Estimates from a network trained on simulations (not simulated directly).

Q: What does ML-r²SCAN give for intermetallic CrMn6In5 (space group Cmmm, #65)?
A: The Q_LSP (−ε′/ε″) at 633 nm is 0.1.

Task: estimate the ML-r²SCAN result for HfLa3Ni21Sr2Zn (space group P4/nmm, #129).
Answer: Q_LSP (−ε′/ε″) at 633 nm 0.2